Neither calculated nor measured, every value below is a machine-learned model's estimate of what the named method would find. Some random noise has been added.

The estimated r2SCAN+rVV10 data give the film-substrate work of separation (including relaxation, with the impurity remaining on the surface where it is more stable) for TiN(001) on rutile-structured OsO₂(110) with O at a coverage of 1/3 ML where the two meet (remark: this method has passed no lab check, and failed one on pairs that react) as 3.0 J/m^2.
In the estimated r2SCAN meta-GGA description of Ta(110) on anti-rutile-structured Ti₂N(111) with a sheet density of 7.8e14 Ti atoms per cm² where the two meet (remark: not checked against measurements), the impurity-modified work of separation is about 2.6 J/m^2.
Estimated r2SCAN+rVV10 relaxed work of separation (cost per unit area of detaching the film, with the impurity on the more favourable face) for Sb(0001) on wurtzite-structured ZnO(101̄0) with S at 1.50 monolayer coverage where the two meet (remark: this method failed a lab check: a work of adhesion's change between two substrates): about 0.5 J/m^2.
Going by estimated r2SCAN+rVV10, the separation energy per unit area (after relaxation, impurity kept on the side that minimizes the energy) for the interface between Al(111) and fluorite-structured SrF₂(110) containing 9.9 atoms of B per square nanometre (remark: this method failed a lab check: a work of adhesion's change between two substrates) should be about 0.5 J/m^2.
Modelling Ru(0001) deposited over O at 1/3 monolayer coverage on Si₃N₄(101̄0) (β-silicon nitride type) (remark: this method failed its lab check) with estimated r2SCAN+rVV10, one finds that the relaxed interfacial work of separation is about 1.7 J/m^2.
The film-substrate work of separation (including relaxation, with the impurity remaining on the surface where it is more stable) obtained with estimated r2SCAN+rVV10 for BaO-terminated cubic perovskite-structured BaTiO₃(001) covered first with 1.17 ML of F and then with Bi(0001) (remark: this method failed a lab check: a work of adhesion's change between two substrates) is 0.7 J/m^2.
System: the Ag(111)-on-rhenium diboride-structured ReB₂(112̄0) interface carrying N at 12.7 atoms per nm² (remark: not checked against measurements); functional: estimated r2SCAN meta-GGA; relaxed adhesion energy (work per area to split the interface, minimized over which surface keeps the impurity): about 0.63 J/m^2.
Estimated relaxed separation energy per unit area for RuAl(110) on ZrO₂(111) (baddeleyite type) with S at a coverage of 0.12 ML where the two meet (remark: not checked against measurements) (estimated r2SCAN meta-GGA): about 0.67 J/m^2.
